Values estimated by a neural network for materials that may not exist (not simulated directly):

| Crystal | Space group | Method | Hole effective mass [m₀] |
|---|---|---|---|
| CaMg14VO16 | No. 123 | ML-r²SCAN+U | 21.5 |
| Tl2Au2NpSe4 | No. 12 | ML-r²SCAN | 1.00 |
| CaNiF4 | I4/mcm | ML-r²SCAN+U+rVV10 | 13.0 |
| GdHFBr | No. 186 | ML-r²SCAN+rVV10 | 2.18 |
| HfIn2Ga3Br11 | No. 8 | ML-r²SCAN+rVV10 | 2.68 |
| C12H14N2Si4Ca | No. 7 | ML-r²SCAN+rVV10 | 4.2 |
| C12H12Au2N2O3 | No. 2 | ML-r²SCAN+rVV10 | 4.0 |
| Sr7Zn6B3P3F50 | P-1 | ML-r²SCAN | 18.5 |
| Ba2SrGa2O6 | No. 139 | ML-r²SCAN | 1.29 |
| C13H12CuN3S2 | R3m | ML-r²SCAN+rVV10 | 7.1 |
| MnZrTaO6 | P42nm | ML-r²SCAN | 4.8 |
| Ca5O4(OH)2 | No. 164 | ML-r²SCAN+rVV10 | 2.91 |